CuNiAl4Se8 (F-43m, #216) by ML-r2SCAN meta-GGA → interband ε2 (0.5 eV) 14.7
Ba2Mg2Ge (Pmma, #51) by ML-r2SCAN+rVV10 → interband ε2 (0.5 eV) 27.1
Sc3Se4 (I4/mmm, #139) by ML-r2SCAN+rVV10 → interband ε2 (0.5 eV) 2.54
Ba2CaIn2Bi4 (C2/m, #12) by ML-r2SCAN+rVV10 → interband ε2 (0.5 eV) 12.5
Ca2Ag3Pb2 (C2/m, #12) by ML-r2SCAN meta-GGA → interband ε2 (0.5 eV) 43.6
Cu4InGe (F-43m) by ML-r2SCAN meta-GGA → interband ε2 (0.5 eV) 60
La2Sc3V3Cd2Ag12 (Cmmm) by ML-r2SCAN meta-GGA → interband ε2 (0.5 eV) 78
Mn2Ru2Pt2Rh3S4 (R-3m) by ML-r2SCAN meta-GGA → interband ε2 (0.5 eV) 61
La3Rh2 (I4/mmm, #139) by ML-r2SCAN meta-GGA → interband ε2 (0.5 eV) 57
RhIr5Ga6 (Cmmm, #65) by ML-r2SCAN meta-GGA → interband ε2 (0.5 eV) 31.2
TaMg4Al3 (R-3m, #166) by ML-r2SCAN meta-GGA → interband ε2 (0.5 eV) 41.2
Ti5MnN3O2 (R-3m) by ML-r2SCAN meta-GGA → interband ε2 (0.5 eV) 73
Ni4Ir4Zn (I4/mmm) by ML-r2SCAN meta-GGA → interband ε2 (0.5 eV) 148
Ti2Mn (C2/m) by ML-r2SCAN meta-GGA → interband ε2 (0.5 eV) 61
LaSrRu2 (Fm-3m, #225) by ML-r2SCAN meta-GGA → interband ε2 (0.5 eV) 36.6
YFeInAl4 (P4/mmm, #123) by ML-r2SCAN meta-GGA → interband ε2 (0.5 eV) 40.9